# Output of a DFT surrogate for materials that may not exist (not first-principles results)

Ca<sub>6</sub>PMg [I4/mmm] by ML-DFT (r2SCAN) (remark: probably metallic, and in good metals electrons carry most of the heat) → minimum lattice thermal conductivity 0.554 W m⁻¹ K⁻¹
Sr2ZnNi2(AsO4)4 [P1] by ML-r²SCAN+U → predicted bandgap volume deformation potential α<sub>V</sub> -0.15 eV